Crystal & Theory & Remark & Electron barrier [eV] \\
\hline
monolayer Bi2Te3 on TaN(100) & ML-r2SCAN+rVV10 with HSE06 band edges & this method failed a lab check & -0.89 \\
monolayer SnO on TiS2 & ML-r2SCAN+rVV10 with HSE06 band edges & this method failed a lab check & 3.22 \\